Properties predicted by machine learning for real and hypothetical materials:

crystal; symmetry; system; theory; result
VCrB2; P2_1/m; (010)-oriented surface; ML-RPBE; adsorption energy of H by RPBE -0.73 eV
BaCrSi2O7; I4/m; (101)-oriented surface, from the bulk band edges; ML-DFT-HSE06; ionization potential 7.50 eV